an ML model of the study of adsorption in HSE06+D4 (starting from r2SCAN's structures) gives Cr3Ir (110) (Fm-3m, No. 225) an energy of adsorption of OH from the D4-corrected HSE06 hybrid functional of -1.41 eV.
ML-RPBE gives Ta2TiLu2Si4 (001) (P2_1, No. 4) a ΔE_H (RPBE) of -0.85 eV.
an ML model of the study of adsorption in HSE06+D4 (starting from r2SCAN's structures) gives Pb9Sn5 (010) (Pbca, No. 61) a HSE06-D4 E_ad of O of 0.76 eV.
an ML model of the study of adsorption in HSE06+D4 (starting from r2SCAN+rVV10's structures) gives AuCs6H5 (001) (C2/m, No. 12) a HSE06-D4 E_ad of S of -1.13 eV.
ML-RPBE gives the (112) surface of Sc4CuNiO (P4/mmm) a ΔE_C (RPBE) of 1.24 eV.
ML-DFT (r2SCAN) gives Ga3AlTi2 (001) (Amm2, No. 38) a DFT-r2SCAN adsorption energy of atomic hydrogen of -0.05 eV.
ML-DFT (r2SCAN) gives Zn2InGe3Rh3 (110) (Imm2, No. 44) a DFT-r2SCAN adsorption energy of atomic hydrogen of -0.29 eV.
an ML model of the study of adsorption in HSE06 (starting from r2SCAN's structures) predicts that Ga16V6Ta6Zr2Y3 (103) (I4/mmm, No. 139) has a hydrogen adsorption energy calculated with the HSE06 hybrid functional of -1.21 eV.
ML-RPBE predicts that La4GeS3 (310) (I4/mmm, No. 139) has a RPBE adsorption energy of COOH of -0.95 eV.
ML-RPBE predicts that CdAg2SiSe4 (100) (I-4, No. 82) has a ΔE_H (RPBE) of 0.81 eV.
ML-DFT (r2SCAN) predicts that the (01-11) surface of La2YO3 (P-3m1) has a DFT-r2SCAN adsorption energy of atomic oxygen of -2.71 eV.
an ML model of the study of adsorption in HSE06+D4 (starting from r2SCAN's structures) gives SnNi2GeN4 (010) (Pc, No. 7) a HSE06-D4 E_ad of H of -1.21 eV.
ML-RPBE predicts that W4GaTe8 (100) (F-43m, No. 216) has a ΔE_N (RPBE) of 0.87 eV.
ML-DFT (r2SCAN) gives Ru4Sr15Ta (115) (P4/mmm, No. 123) an energy of adsorption of NH3 (r²SCAN meta-GGA) of -0.71 eV.
ML-DFT (r2SCAN) gives the (100) surface of Pt2FeGe (Fm-3m) a DFT-r2SCAN adsorption energy of atomic oxygen of 0.50 eV.
ML-DFT (r2SCAN) gives Nb4SiC2As (0001) (P-6m2, No. 187) a DFT-r2SCAN adsorption energy of atomic hydrogen of -1.08 eV.
ML-RPBE predicts that ZnIr5Mg2As2 (100) (P4/mbm, No. 127) has a ΔE_O (RPBE) of 0.17 eV.
an ML model of the study of adsorption in HSE06 (starting from r2SCAN's structures) predicts that SnCuTb (10-12) (P6_3mc, No. 186) has a hydrogen adsorption energy calculated with the HSE06 hybrid functional of -1.03 eV.
ML-RPBE gives InY2As (010) (Cmcm, No. 63) a ΔE_Cl (RPBE) of -2.16 eV.
ML-RPBE predicts that PtNi2Si (211) (P4/mbm, No. 127) has a ΔE_H (RPBE) of -0.57 eV.
ML-BEEF-vdW, on RPBE's structures predicts that Pd2Cr2C (0001) (P6_3/mmc, No. 194) has a ΔE_ads of H* (DFT, BEEF-vdW) of -0.10 eV.
ML-RPBE predicts that CuAu (0001) (R-3m, No. 166) has a RPBE adsorption energy of CO of -0.16 eV.
an ML model of the study of adsorption in HSE06+D4 (starting from r2SCAN's structures) gives PtCr (100) (P2_13, No. 198) a HSE06-D4 E_ad of H of -0.77 eV.
ML-RPBE predicts that the (100) surface of Ru4AlSc3 (Pmmm) has a RPBE adsorption energy of OH of -1.27 eV.